ML-r2SCAN+rVV10 gives two-layer IPS (remark: this method failed a lab check) a work of adhesion of 0.231 J/m². ML-r2SCAN with HSE06 band edges gives Si(001) with a HfB2 overlayer, with C segregated at the interface (remark: this method failed a lab check) a Schottky barrier Φn of 0.40 eV. ML-r2SCAN+rVV10 with HSE06 band edges gives the Zr5Te4(100)/ScN(100) interface (remark: this method failed a lab check) a Schottky barrier Φn of -0.02 eV. ML-r2SCAN predicts that ZnO(000-1) with a Ta2Co overlayer has a γ_int of -1.92 J/m². ML-r2SCAN gives Mo–Ni–P amorphous alloy (73 at.% Mo, 17 at.% Ni and 10 at.% P) (remark: a learned potential made the glass) a ρ of 9.44 g cm⁻³. ML-r2SCAN+rVV10 gives B-ended rhenium diboride-structured ReB2(0001) with a Tl(0001) overlayer (remark: this method failed a lab check) an interfacial work of separation of 1.01 J/m². ML-r2SCAN+rVV10 with HSE06 band edges gives sulfur-site phosphorus (PS) in gallium(II) sulfide (GaS) (R-3m) (remark: further charges may be stable) a (0/1-) defect level above the top of the valence band of 0.37 eV. ML-HSE06 + spin-orbit coupling gives the InxAl1−xAs (x = 0.6875)/In0.375Al0.25Ga0.375As heterojunction, (001) orientation, at the in-plane lattice constant of GaAs (remark: this method failed a lab check) a VBM of the first layer relative to the second layer of 0.08 eV. ML-r2SCAN+rVV10 predicts that amorphous Ta46Ti45Lu9 oxide (remark: a learned potential made the glass) has a formation energy per atom of -3.21 eV atom⁻¹. ML-r2SCAN gives Y4HfZn intermetallic (P4/mmm) an estimated E_gap of 0.00 eV. ML-r2SCAN+rVV10 gives rutile-structured MgF2(110) with an Au(001) overlayer (remark: this method failed a lab check) an interfacial work of separation of 0.49 J/m². ML-r2SCAN+rVV10 gives a-Hf-Al-O-N (cation ratio Hf:Al = 81:19, N/(N+O) = 0.43) (remark: a learned potential made the glass) a Young's modulus of elasticity of 167 GPa. ML-r2SCAN predicts that the interchange of one Mn atom and one Ni atom in MnNiGe (manganese nickel germanide) (P-62m) (charge: 0) has an energy cost of swapping two nearby atoms of 0.79 eV. ML-r2SCAN predicts that the Nb4SiC2(30-31) surface (P6/mmm) has a vacuum work function of 3.85 eV. ML-r2SCAN, averaged at 300 K, over all directions predicts that SrHfN2 (P4/nmm) has an average hole effective mass of 0.71 m0. ML-DD-RSH-CAM with spin-orbit coupling gives Tl(SmO3)(TeO3) (P21) (remark: 4f levels left out) an estimated E_gap of 3.82 eV.